Estimated by a model fitted to DFT

With estimated HSE06, we obtain for an Al atom occupying a Si site paired with Zn replacing a C atom in 4H-SiC (remark: shallow levels aren't counted) a E(+1/0) − E_VBM of 0.7 eV.